{"compound": "Zr4Nb6Ga2C8O3", "space_group": "P1", "method": "ML-DFT (r2SCAN)", "predicted electronic band gap [eV]": 0.00}
{"compound": "bilayer ZnIn2Te4 (space group 160)", "method": "ML-r2SCAN+rVV10", "remark": "this method failed a lab check", "work of adhesion [J/m2]": 0.282}
{"compound": "HfMo on amorphous ZrO2", "method": "ML-DFT (r2SCAN)", "remark": "a learned potential made the glass; this method failed a lab check", "WF_eff [eV]": 3.76}
{"compound": "Ge3(PO4)F3", "space_group": "No. 146", "system": "antisite phosphorus on the fluorine sublattice", "method": "ML-hybrid DFT (HSE06)", "remark": "further charges may be stable", "E(0/-1) - E_VBM [eV]": 2.81}